Surrogate-model predictions

At the ML-predicted hybrid DFT (HSE06) level, a hafnium-on-zirconium substitution adjacent to an indium-on-zirconium substitution (HfZr–InZr) in monoclinic O$_2$Zr (P2$_1$/c) shows an association energy (Hf$_{Zr}^{0}$ + In$_{Zr}^{-1}$ -> (Hf$_{Zr}$-In$_{Zr}$)$^{-1}$, positive means attraction) of 0.01 eV.
According to ML-estimated hybrid DFT (HSE06), an aluminum-on-calcium substitution adjacent to manganese at an interstitial site (Al$_{Ca}$–Mn$_{i}$) in CaF$_2$ (Fm$\bar{3}$m) has an association energy (Al$_{Ca}^{-1}$ + Mn$_{i}^{-1}$ -> (Al$_{Ca}$-Mn$_{i}$)$^{-2}$, positive means attraction) of 0.82 eV.
According to ML-predicted hybrid DFT (HSE06), a cadmium-on-hafnium substitution adjacent to a lutetium-on-hafnium substitution (CdHf–LuHf) in m-HfO$_2$ (remark: shallow levels aren't counted) has an ε(+1/0) − E$_v$ of 0.3 eV.
According to surrogate hybrid DFT (HSE06), a phosphorus-on-nitrogen substitution adjacent to a zinc-on-silicon substitution (PN–ZnSi) in β-N$_4$Si$_3$ has an association energy (E$_F$ at the CBM, positive means attraction) of -0.7 eV.
At the ML-predicted hybrid DFT (HSE06) level, In on Ti's site next to Na on Ti's site in anatase TiO2 (I41/amd) shows an association energy (In$_{Ti}^{-1}$ + Na$_{Ti}^{-1}$ -> (In$_{Ti}$-Na$_{Ti}$)$^{-2}$, positive means attraction) of 0.11 eV.
At the surrogate hybrid DFT (HSE06) level, an indium-on-tin substitution adjacent to an yttrium-on-tin substitution (InSn–YSn) in rutile O$_2$Sn shows an association energy (In$_{Sn}^{-1}$ + Y$_{Sn}^{-1}$ -> (In$_{Sn}$-Y$_{Sn}$)$^{-2}$, positive means attraction) of -0.38 eV.
At the surrogate hybrid DFT (HSE06) level, a carbon-on-scandium substitution adjacent to a magnesium-on-scandium substitution (CSc–MgSc) in cubic O$_3$Sc$_2$ (Ia$\bar{3}$) shows an association energy (C$_{Sc}^{+2}$ + Mg$_{Sc}^{0}$ -> (C$_{Sc}$-Mg$_{Sc}$)$^{+2}$, positive means attraction) of 0.85 eV.
According to ML-estimated hybrid DFT (HSE06), a sodium-on-molybdenum substitution adjacent to a rhenium-on-molybdenum substitution (NaMo–ReMo) in 2H-MoS$_2$ (remark: shallow levels aren't counted) has an acceptor ionization energy (0/-1) of 0.26 eV.